# Output of a DFT surrogate for known or invented materials (not simulated directly)

With ML-r2SCAN+rVV10, we obtain for V(110) on a TiC(001) substrate (remark: this method failed a lab check) a work of separation of 4.19 J/m2.